Learned estimates of DFT results for real and hypothetical materials (not simulated directly)

ML-r2SCAN with HSE06's shift run on amorphous (Al2O3)0.285(Ta2O5)0.254(PbO)0.462 (remark: a learned potential made the glass; this method failed a lab check) finished: estimated Tauc gap = 4.21 eV
ML-r2SCAN with HSE06's shift run on amorphous Ge27As30Te43 (at.%) (remark: a learned potential made the glass; this method failed a lab check) finished: estimated Tauc gap = 0.60 eV
ML-r2SCAN with HSE06's shift run on amorphous Si21Ge8Se71 (remark: a learned potential made the glass; this method failed a lab check) finished: estimated Tauc gap = 1.94 eV
ML-r2SCAN with HSE06's shift run on amorphous Si0.71B0.29O1.64N0.14 (remark: a learned potential made the glass; this method failed a lab check) finished: estimated Tauc gap = 6.69 eV
ML-r2SCAN with HSE06's shift run on amorphous Ge8Sb13Te79 (at.%) (remark: a learned potential made the glass; this method failed a lab check) finished: estimated Tauc gap = 0.52 eV
ML-r2SCAN with HSE06's shift run on amorphous Ga28Se50S22 (at.%) (remark: a learned potential made the glass; this method failed a lab check) finished: estimated Tauc gap = 1.54 eV
ML-r2SCAN with HSE06's shift run on amorphous (B2O3)0.567(Al2O3)0.192(P2O5)0.163(TiO2)0.077 (remark: a learned potential made the glass; this method failed a lab check) finished: estimated Tauc gap = 5.00 eV
ML-r2SCAN with HSE06's shift run on amorphous Si62K20Mg10Ca8 oxynitride with 14% N (remark: a learned potential made the glass; this method failed a lab check) finished: estimated Tauc gap = 5.57 eV
ML-r2SCAN with HSE06's shift run on amorphous (Ta2O5)0.587(HfO2)0.333(SiO2)0.079 (remark: a learned potential made the glass; this method failed a lab check) finished: estimated Tauc gap = 4.76 eV
ML-r2SCAN with HSE06's shift run on amorphous (Nb2O5)0.307(ZrO2)0.353(GeO2)0.34 (remark: a learned potential made the glass; this method failed a lab check) finished: estimated Tauc gap = 4.43 eV
ML-r2SCAN with HSE06's shift run on amorphous Ta40Ni33Si27 oxynitride with 85% N (remark: a learned potential made the glass; this method failed a lab check) finished: estimated Tauc gap = 2.98 eV
ML-r2SCAN with HSE06's shift run on amorphous Al0.42Hf0.33In0.25O0.67N0.67 (remark: a learned potential made the glass; this method failed a lab check) finished: estimated Tauc gap = 3.14 eV